Properties predicted by machine learning for materials that may not exist (not first-principles results):

SrMg₂Sb₂ (0001) with a cubic SrZrO₃ (110) overlayer / ML-r2SCAN+rVV10 with HSE06 band edges / valence offset (film less substrate): -3.58 eV
R-3m Ba3P2O8(0001) on Pnma SrGd2O4(001) / ML-r2SCAN+rVV10 with HSE06 band edges (remark: 4f levels left out) / valence offset (film less substrate): -0.90 eV
BaSnO₃ (100) with a GdAlO₃ (100) overlayer / ML-r2SCAN+rVV10 with HSE06 band edges (remark: 4f levels left out) / valence offset (film less substrate): -0.02 eV
CaF₂ (110) with a XeF₂ (101) overlayer / ML-r2SCAN+rVV10 with HSE06 band edges / valence offset (film less substrate): 0.15 eV
P21/m HfS3(001) on Fd-3m Si(110), fit 2 / ML-r2SCAN+rVV10 with HSE06 band edges / valence offset (film less substrate): -0.72 eV
ZnIn₂Te₄ (100) with a CaSe (100) overlayer, coincidence cell 2 / ML-r2SCAN+rVV10 with HSE06 band edges / valence offset (film less substrate): 0.70 eV
TlSbTe₂ (0001) with a Rb₂O (100) overlayer / ML-r2SCAN+rVV10 with HSE06 band edges / valence offset (film less substrate): -0.75 eV
CdCN₂ (112̄0) with an AlP (110) overlayer / ML-r2SCAN+rVV10 with HSE06 band edges / valence offset (film less substrate): 0.97 eV
P42/mnm ZnF2(101) on I41/amd NbBO4(110) / ML-r2SCAN+rVV10 with HSE06 band edges / valence offset (film less substrate): -1.46 eV
Fddd RuGa2(010) on P63/mmc BaNiO3(10-10) / ML-r2SCAN+rVV10 with HSE06 band edges / valence offset (film less substrate): 2.67 eV
AlP (110) with a Ga₂AsP (112) [zincblende (110)] overlayer / ML-r2SCAN+rVV10 with HSE06 band edges / valence offset (film less substrate): 1.02 eV
SrTiO₃ (110) with a CaCrO₄ (100) overlayer / ML-r2SCAN+rVV10 with HSE06 band edges / valence offset (film less substrate): -1.45 eV
Sb₂TeSe₂ (0001) with a TiO₂ (101) [P4₂/mnm] overlayer / ML-r2SCAN+rVV10 with HSE06 band edges / valence offset (film less substrate): -2.29 eV
CdCN₂ (112̄0) with a tetragonal BaTiO₃ (110) overlayer / ML-r2SCAN+rVV10 with HSE06 band edges / valence offset (film less substrate): -1.12 eV
CaMg₂As₂ (0001) with a La₂O₂Te (101) overlayer / ML-r2SCAN+rVV10 with HSE06 band edges / valence offset (film less substrate): -0.79 eV
Sr₃BiN (110) with a GaSb (110) overlayer / ML-r2SCAN+rVV10 with HSE06 band edges / valence offset (film less substrate): -0.35 eV